Estimates from a network trained on simulations for materials that may not exist (not calculations)

Ba<sub>5</sub>Sn<sub>3</sub>O(112) surface (space group I4/mcm) | ML-r2SCAN meta-GGA | surface energy γ 0.5 J m⁻²
Sr2InNbO6 (space group P21/c), N on O's site | ML-r2SCAN with HSE06 band edges (remark: further charges may be stable) | acceptor level (0/-1) above E<sub>v</sub> 1.9 eV
Cs<sub>3</sub>Zn(NO<sub>3</sub>)I<sub>4</sub> (space group P-1) | ML-r2SCAN+rVV10 | shear modulus μ 4.7 GPa
K<sub>3</sub>Al<sub>2</sub>As<sub>3</sub> (space group P2<sub>1</sub>/m), Si dopant on an Al site (Si<sub>Al</sub>) | ML-DD-RSH-CAM (remark: further charges may be stable) | donor level (+1/0) above E<sub>v</sub> 1.9 eV